compound & space group & method & shear modulus [GPa] \\
\hline
AuN2Te & No. 2 & ML-r²SCAN+rVV10 & 5.2 \\
TaO(OH) & No. 87 & ML-GGA-PBEsol & 35.5 \\
Ta5NiGa3 & No. 193 & ML-r²SCAN & 111 \\
LaMn4Se8 & No. 166 & ML-r²SCAN+rVV10 & 18.4 \\
Cs2SiS3 & No. 2 & ML-r²SCAN+rVV10 & 7.0 \\
Sc2Pt3Al5 & No. 36 & ML-r²SCAN & 47.9 \\
Mo3Fe7Ru2 & P3m1 & ML-r²SCAN & 87 \\
Ba2La2Zn8O13 & P1 & ML-r²SCAN & 37.2 \\
Ta2BiAu9 & P4/mmm & ML-r²SCAN & 25.4 \\
Rh4AlGe3 & P4/mmm & ML-r²SCAN & 44.7 \\
In3Ag3AsSeCl13 & P1 & ML-r²SCAN+rVV10 & 7.0 \\
TlZrNO & R-3m & ML-r²SCAN & 38.1 \\
KZn(BH4)Cl2 & No. 11 & ML-r²SCAN & 5.7 \\
Ca3In & No. 221 & ML-r²SCAN & 18.7 \\
C10H10N4O & Cc & ML-r²SCAN+rVV10 & 5.5 \\
ScTiO3 & No. 148 & ML-r²SCAN+U & 80 \\
YMgIr2Ga2 & No. 44 & ML-r²SCAN & 56 \\
Cs2AgNbTe4 & No. 70 & ML-r²SCAN+rVV10 & 6.1 \\
KNdO2 & R-3m & ML-r²SCAN & 44.5 \\
Li2IrSb & No. 216 & ML-r²SCAN+rVV10 & 38.0 \\
Sr2Ag2SeOF2 & No. 99 & ML-r²SCAN+rVV10 & 32.4 \\
Re2MnOs2 & No. 164 & ML-r²SCAN & 174 \\
Ga4PW12N3 & No. 12 & ML-r²SCAN & 127 \\
Lu2PO2 & No. 139 & ML-r²SCAN & 39.2 \\
TiV2In3Pd4 & No. 59 & ML-r²SCAN & 41.8 \\
Y8MnIn23O48 & P1 & ML-r²SCAN & 62 \\
ZrGeF6 & No. 225 & ML-r²SCAN & 18.1 \\
Y16ZnNi2Se3S10 & No. 166 & ML-r²SCAN+rVV10 & 51 \\
CuAu3S2 & No. 166 & ML-r²SCAN+rVV10 & 8.2 \\
Y2Th3Ti3 & No. 221 & ML-r²SCAN+rVV10 & 32.8 \\
WNi2Be3 & No. 191 & ML-GGA-PBEsol & 124 \\
Mn28Nb35Co4C5 & No. 215 & ML-GGA-PBEsol & 97 \\